ZrAu₂Al₂ [P4/nmm, #129] was studied in ML-r²SCAN, where its optical reflectivity R at 550 nm equals 48.4 %.

Within ML-r2SCANh, of the electrons alone, at long wavelengths, Ca₂SiO₄ [Pnma, #62] is found to have a refractive index of 1.653.

SrGaSi₂CNF₆ [Cm, #8] was studied in ML-r²SCAN, where its TD equals 422 K.

Within ML-r²SCAN, Ba₂Sr₁₂Mg₃Cu [R3, #146] is found to have a volume-normalised absorption cross-section of a small spherical particle in water over 400–700 nm of 58.2 μm²/μm³.